All values below are estimates from a machine-learned model of what the named method would give, not calculations or measurements. Some random noise has been added.

The interface segregation energy that ML-estimated DFT (r2SCAN) assigns to one S atom in place of a host Si atom at the plane of contact between PdGa and Si (111) (remark: an idealized interface) is -2.50 eV.
For the relaxed work of adhesion of Co (0001) on HfO2 (001) (tetragonal zirconia type) with N at a dose of 3.9e14 cm^-2 between them (remark: this method failed a lab check: a work of adhesion's change between two substrates), ML-estimated r²SCAN+rVV10 yields 1.1 J/m^2.
In the ML-estimated DFT (r2SCAN) description of Pt (111) deposited over Cl at 0.36 monolayer coverage on rock salt-structured LiCl (110) (remark: not checked against measurements), the film-substrate work of separation (including relaxation, with the impurity remaining on the surface where it is more stable) is 0.1 J/m^2.
At the ML-estimated hybrid DFT (HSE06) level, the pairing energy (positive means attraction) for neutral pair from neutral constituents for vanadium on Si's site next to interstitial Pt in diamond cubic Si (Fd-3m) is 1.4 eV.
The table lists the ML-estimated hybrid DFT (HSE06) binding energy (positive if they attract) (between neutral defects) for a substitutional titanium dopant adjacent to a substitutional vanadium dopant in silicon-I as about 1.4 eV.
If you need the bulk-to-interface transfer energy (dopant energy at the best interface site minus that in the semiconductor) for Pt at an interstitial site at the Lu (hcp)/SiGe (110) interface (remark: an idealized interface), ML-estimated DFT (r2SCAN) gives -3.0 eV.
The ML-estimated DFT (r2SCAN) functional places the segregation energy (best interface site versus semiconductor bulk, negative values favour pile-up) for one H atom in an interstitial position at the plane of contact between ScCu2Ga and Ge (100) (remark: an idealized interface) at about -1.12 eV.
